Estimates from a network trained on simulations for materials that may not exist (not first-principles results)

ML-r2SCAN+rVV10 with HSE06 band edges run on orthorhombic CsSb₂Te₃ (Pnma), Cl at the Te position, under the most favorable growth conditions for the defect (remark: further charges may be stable) finished: defect formation energy with E_F halfway between the VBM and CBM = 0.65 eV
ML-r2SCAN with HSE06 band edges run on monoclinic silver indium tungstate (AgInW₂O₈) (C2/c), W-on-In antisite defect, under the most favorable growth conditions for the defect (remark: further charges may be stable) finished: defect formation energy with E_F halfway between the VBM and CBM = 3.05 eV
an ML model of the study of a defect (r2SCAN+rVV10, against HSE06's band edges) run on trigonal Fe₂In₃Y₃Cs₂Se₁₀ (P3̄m1), Cr at the Y position (remark: further charges may be stable) finished: defect formation enthalpy at mid-gap E_F under the growth conditions most favourable to the defect = 0.72 eV
ML-r2SCAN+rVV10 with HSE06 band edges run on monoclinic AgBSeS (Cc), vacant Ag site, under the most favorable growth conditions for the defect (remark: further charges may be stable) finished: defect formation energy with E_F halfway between the VBM and CBM = -0.39 eV
ML-r2SCAN+rVV10 with HSE06 band edges run on tetragonal Cd₄CoTe₅ (I4̄m2), N at the Te position, under the most favorable growth conditions for the defect (remark: further charges may be stable) finished: defect formation energy with E_F halfway between the VBM and CBM = 2.69 eV
ML-r2SCAN with HSE06 band edges run on orthorhombic strontium orthostannate (Sr₂SnO₄) (Cmce), Ge at the Sn position, under the most favorable growth conditions for the defect (remark: further charges may be stable) finished: defect formation energy with E_F halfway between the VBM and CBM = 0.07 eV
ML-r2SCAN with HSE06 band edges run on tetragonal Ag₂La₂O₂TeSe (P4mm), Mg at the La position, under the most favorable growth conditions for the defect (remark: further charges may be stable) finished: defect formation energy with E_F halfway between the VBM and CBM = 0.72 eV
an ML model of the study of a defect (r2SCAN, against HSE06's band edges) run on monoclinic Be₂Si₂AsP₃ (C2), Cl at an interstitial site (remark: further charges may be stable) finished: defect formation enthalpy at mid-gap E_F under the growth conditions most favourable to the defect = 4.81 eV
ML-r2SCAN with HSE06 band edges run on trigonal Zn₂SrBaO₂Se₂ (P3m1), H at an interstitial site, under the most favorable growth conditions for the defect (remark: further charges may be stable) finished: defect formation energy with E_F halfway between the VBM and CBM = 0.73 eV
ML-r2SCAN with HSE06 band edges run on monoclinic Sn₃Ra₂O₈ (C2/m), F at the O position, under the most favorable growth conditions for the defect (remark: further charges may be stable) finished: defect formation energy with E_F halfway between the VBM and CBM = -0.42 eV
ML-r2SCAN with HSE06 band edges run on cubic magnesium selenide (MgSe) (Fm3̄m), Rh at the Se position, under the most favorable growth conditions for the defect (remark: further charges may be stable) finished: defect formation energy with E_F halfway between the VBM and CBM = 1.99 eV
ML-r2SCAN with HSE06 band edges run on gamma-magnesium orthogermanate, Sr at the O position, under the most favorable growth conditions for the defect (remark: further charges may be stable) finished: defect formation energy with E_F halfway between the VBM and CBM = 5.36 eV
an ML model of the study of a defect (r2SCAN+rVV10, against HSE06's band edges, with one trapped carrier's self-interaction removed) run on Cs2Cr4O13 (P-1), O vacancy (remark: further charges may be stable) finished: defect formation enthalpy at mid-gap E_F under the growth conditions most favourable to the defect = 0.44 eV
ML-r2SCAN with HSE06 band edges run on triclinic hafnium germanate (HfGeO₄) (P1̄), Al at the Hf position, under the most favorable growth conditions for the defect (remark: further charges may be stable) finished: defect formation energy with E_F halfway between the VBM and CBM = 1.23 eV
ML-r2SCAN with HSE06 band edges run on tetragonal calcium peroxide (CaO₂) (I4₁/acd), N at the O position, under the most favorable growth conditions for the defect (remark: further charges may be stable) finished: defect formation energy with E_F halfway between the VBM and CBM = 3.30 eV
an ML model of the study of a defect (r2SCAN+rVV10, against HSE06's band edges) run on monoclinic germanium phosphide (GeP) (C2/m), H at an interstitial site (remark: further charges may be stable) finished: defect formation enthalpy at mid-gap E_F under the growth conditions most favourable to the defect = 1.54 eV
an ML model of the study of a defect (r2SCAN+rVV10, against HSE06's band edges) run on tetragonal BeMg₄Se₅ (I4̄), Zn at an interstitial site (remark: further charges may be stable) finished: defect formation enthalpy at mid-gap E_F under the growth conditions most favourable to the defect = 1.91 eV
ML-r2SCAN with HSE06 band edges run on rhombohedral Bi₃LuO₆ (R3̄), Ge at the Bi position, under the most favorable growth conditions for the defect (remark: further charges may be stable) finished: defect formation energy with E_F halfway between the VBM and CBM = 1.37 eV
an ML model of the study of a defect (r2SCAN+rVV10, against HSE06's band edges) run on triclinic ScTeSe (P1̄), Pd at an interstitial site (remark: further charges may be stable) finished: defect formation enthalpy at mid-gap E_F under the growth conditions most favourable to the defect = 0.95 eV
ML-r2SCAN with HSE06 band edges run on LaScO3 (Pnma), La vacancy, in the growth that favours it most (remark: further charges may be stable) finished: defect formation energy with E_F halfway between the VBM and CBM = -0.01 eV
ML-r2SCAN+rVV10 with HSE06 band edges run on HgCd2SeS2 (Cmc21), S vacancy, in the growth that favours it most (remark: further charges may be stable) finished: defect formation energy with E_F halfway between the VBM and CBM = 1.28 eV
ML-r2SCAN+rVV10 with HSE06 band edges run on Cd3ZnSe4 (P-43m), Li on Zn's site, in the growth that favours it most (remark: further charges may be stable) finished: defect formation energy with E_F halfway between the VBM and CBM = 0.23 eV
ML-r2SCAN with HSE06 band edges run on orthorhombic BeZnSi₂N₄ (Pna2₁), N-on-Be antisite defect, under the most favorable growth conditions for the defect (remark: further charges may be stable) finished: defect formation energy with E_F halfway between the VBM and CBM = 7.08 eV
ML-r2SCAN+rVV10 with HSE06 band edges run on BaCuTeF (P21/m), Te on Cu's site, in the growth that favours it most (remark: further charges may be stable) finished: defect formation energy with E_F halfway between the VBM and CBM = 2.43 eV